| Compound | Theory | Remark | n-SBH [eV] |
|---|---|---|---|
| monolayer SnO on HfTe2 | ML-r2SCAN+rVV10 with HSE06 band edges | this method failed a lab check | 2.63 |
| monolayer MoSSe (Se side down) on As(0001) | ML-r2SCAN+rVV10 with HSE06 band edges | this method failed a lab check | 0.66 |
| PtSe2 monolayer supported on AuAl2(111) | ML-r2SCAN+rVV10 with HSE06 band edges | this method failed a lab check | 0.88 |
| α-In2Se3 monolayer (octahedral In down) supported on TaSe2 | ML-r2SCAN+rVV10 with HSE06 band edges | this method failed a lab check | 0.25 |
| MoSi2N4 monolayer supported on AuIn2(111) | ML-r2SCAN+rVV10 with HSE06 band edges | this method failed a lab check | 0.26 |
| WSSe monolayer (Se side down) supported on Mo(111) | ML-r2SCAN+rVV10 with HSE06 band edges | this method failed a lab check | 0.75 |
| monolayer GaSe on HfSiS | ML-r2SCAN+rVV10 with HSE06 band edges | this method failed a lab check | 1.40 |
| h-BN monolayer supported on Ir(111) | ML-r2SCAN+rVV10 with HSE06 band edges | this method failed a lab check | 3.76 |
| ZrS3 monolayer supported on TaS2 | ML-r2SCAN+rVV10 with HSE06 band edges | this method failed a lab check | 1.38 |
| GaTe monolayer supported on TaC(100) | ML-r2SCAN+rVV10 with HSE06 band edges | this method failed a lab check | 0.29 |
| SnS2 monolayer supported on Td-WTe2 | ML-r2SCAN+rVV10 with HSE06 band edges | this method failed a lab check | 0.26 |
| α-In2Se3 monolayer (tetrahedral In down) supported on In(101) | ML-r2SCAN+rVV10 with HSE06 band edges | this method failed a lab check | 0.15 |
| monolayer ZrNCl on Pt(110) | ML-r2SCAN+rVV10 with HSE06 band edges | this method failed a lab check | 0.20 |
| monolayer TiS3 on TaC(100) | ML-r2SCAN+rVV10 with HSE06 band edges | this method failed a lab check | 0.10 |
| GaTe monolayer supported on Ag(110) | ML-r2SCAN+rVV10 with HSE06 band edges | this method failed a lab check | 0.39 |
| SnSe monolayer supported on PtTe | ML-r2SCAN+rVV10 with HSE06 band edges | this method failed a lab check | 1.23 |